Estimated by a model fitted to DFT

Ta$_2$Ni(211) (I4/mcm) on top of Y$_4$C$_5$(110) (Pbam) was studied in estimated r2SCAN+rVV10, where its ideal work of separation (W$_{sep}$) equals 3.31 J/m2.
HfSi(110) (Pnma) on top of SrPd$_2$(100) (Fd$\bar{3}$m) was studied in estimated r2SCAN+rVV10, where its ideal work of separation (W$_{sep}$) equals 2.55 J/m2.
Within estimated r2SCAN+rVV10, WB(001) (I4$_1$/amd) on top of Tm$_2$O$_2$S(0001) (P$\bar{3}$m1) (remark: this method failed a lab check: work of separation) is found to have an ideal work of separation (W$_{sep}$) of 1.64 J/m2.
LiZn(111) (Fd$\bar{3}$m) on top of C(111) (Fd$\bar{3}$m) was studied in estimated r2SCAN+rVV10 (remark: this method failed a lab check: work of separation), where its ideal work of separation (W$_{sep}$) equals 3.04 J/m2.
the interface between Ir(001) and MoB$_2$(10$\bar{1}$4) was studied in estimated r2SCAN+rVV10 (remark: this method has passed no lab check, and failed one on pairs that react), where its separation work equals 4.92 J/m2.
Within estimated r2SCAN+rVV10, SrHg(111) (Pm$\bar{3}$m) on top of WSi$_2$(001) (I4/mmm) is found to have an ideal work of separation (W$_{sep}$) of 1.9 J/m2.
Within estimated r2SCAN+rVV10, R-3c GaF3(01-12) on Cmc21 Si2N2O(110) is found to have an ideal work of separation (W$_{sep}$) of 1.9 J/m2.
Within estimated r2SCAN+rVV10, Pm-3m SrMg(110) on Pnma LaScO3(001) (remark: this method failed a lab check: work of separation) is found to have an ideal work of separation (W$_{sep}$) of 1.48 J/m2.
Within estimated r2SCAN+rVV10, TiC(100) (Fm$\bar{3}$m) on top of PbCl$_2$(100) (Pnma) (remark: this method failed a lab check: work of separation) is found to have an ideal work of separation (W$_{sep}$) of 0.36 J/m2.
Within estimated r2SCAN+rVV10, Pm-3m HoTl(100) on Im-3m Na(100) is found to have an ideal work of separation (W$_{sep}$) of 1.08 J/m2.
Within estimated r2SCAN+rVV10, I4/mmm MoSi2(001) on I4/mmm La2BiO2(103) is found to have an ideal work of separation (W$_{sep}$) of 1.51 J/m2.
Within estimated r2SCAN+rVV10, AlAs(110) (F$\bar{4}$3m) on top of Pb$_2$OClF(010) (Cmme) is found to have an ideal work of separation (W$_{sep}$) of 0.75 J/m2.
Within estimated r2SCAN+rVV10, Sn(110) (I4$_1$/amd) on top of CrB(010) (Cmcm) is found to have an ideal work of separation (W$_{sep}$) of 3.08 J/m2.
Within estimated r2SCAN+rVV10, TiAlN$_2$(001) (P4/mmm) [rock salt (100)] on top of SrTiO$_3$(100) (Pm$\bar{3}$m) (remark: this method failed a lab check: work of separation) is found to have an ideal work of separation (W$_{sep}$) of 2.15 J/m2.
the interface between Al(001) and AlF$_3$(01$\bar{1}$2) was studied in estimated r2SCAN+rVV10 (remark: this method failed a lab check: a work of adhesion's change between two substrates), where its separation work equals 0.36 J/m2.
Within estimated r2SCAN+rVV10, Pm-3m NdHg(111) on P6322 Ni3N(0001) is found to have an ideal work of separation (W$_{sep}$) of 3.27 J/m2.
Au(100) (Fm$\bar{3}$m) on top of Ga(111) (Cmce) was studied in estimated r2SCAN+rVV10, where its ideal work of separation (W$_{sep}$) equals 2.27 J/m2.
Within estimated r2SCAN+rVV10, P-3m1 Ag2F(01-11) on P21/m MoTe2(001) is found to have an ideal work of separation (W$_{sep}$) of 0.79 J/m2.
AgScO$_2$(01$\bar{1}$2) (R$\bar{3}$m) on top of KO(110) (Cmce) was studied in estimated r2SCAN+rVV10, where its ideal work of separation (W$_{sep}$) equals 0.95 J/m2.
As$_2$S$_3$(010) (P2$_1$/c) on top of CuInSe$_2$(110) (I$\bar{4}$2d) was studied in estimated r2SCAN+rVV10, where its ideal work of separation (W$_{sep}$) equals 0.33 J/m2.
Within estimated r2SCAN+rVV10, Ti$_5$Se$_4$(110) (I4/m) on top of Ti$_5$Si$_4$(001) (P4$_1$2$_1$2) is found to have an ideal work of separation (W$_{sep}$) of 2.33 J/m2.
V$_2$C(010) (Pbcn) on top of MgH$_2$(100) (P4$_2$/mnm) was studied in estimated r2SCAN+rVV10 (remark: this method failed a lab check: work of separation), where its ideal work of separation (W$_{sep}$) equals 2.39 J/m2.
Within estimated r2SCAN+rVV10, Fm-3m CaO(100) on Cm AlGa3N4(010) [wurtzite (11-20)] is found to have an ideal work of separation (W$_{sep}$) of 0.94 J/m2.
MnO$_2$(110) (P4$_2$/mnm) on top of Sr$_2$TiO$_4$(110) (I4/mmm) was studied in estimated r2SCAN+rVV10, where its ideal work of separation (W$_{sep}$) equals 2.16 J/m2.
VB$_2$(10$\bar{1}$2) (P6/mmm) on top of Co(0001) (P6$_3$/mmc) was studied in estimated r2SCAN+rVV10, where its ideal work of separation (W$_{sep}$) equals 4.2 J/m2.
Within estimated r2SCAN+rVV10, BiScO$_3$(010) (Cc) on top of GaAs(110) (F$\bar{4}$3m) is found to have an ideal work of separation (W$_{sep}$) of 0.99 J/m2.
NbN(10$\bar{1}$0) (P$\bar{6}$m2) on top of Ti$_3$Al(0001) (P6$_3$/mmc) was studied in estimated r2SCAN+rVV10, where its ideal work of separation (W$_{sep}$) equals 4.09 J/m2.
Within estimated r2SCAN+rVV10, Pd$_2$Ge(11$\bar{2}$1) (P$\bar{6}$2m) on top of TaO$_2$(100) (P4$_2$/mnm) is found to have an ideal work of separation (W$_{sep}$) of 1.11 J/m2.
Within estimated r2SCAN+rVV10, Ta$_5$N$_6$(0001) (P6$_3$/mcm) on top of Co$_2$AlSi$_2$(0001) (P$\bar{3}$m1) is found to have an ideal work of separation (W$_{sep}$) of 2.74 J/m2.
P6/mmm YSi2(11-20) on Pm-3m TmAu(110) was studied in estimated r2SCAN+rVV10, where its ideal work of separation (W$_{sep}$) equals 1.99 J/m2.
Within estimated r2SCAN+rVV10, Ir$_3$Si(001) (I4/mcm) on top of Ni$_2$Ge(001) (Pnma) is found to have an ideal work of separation (W$_{sep}$) of 4.57 J/m2.
Within estimated r2SCAN+rVV10, Fm-3m Rh(111) on Pm-3m SmRh(110) is found to have an ideal work of separation (W$_{sep}$) of 3.85 J/m2.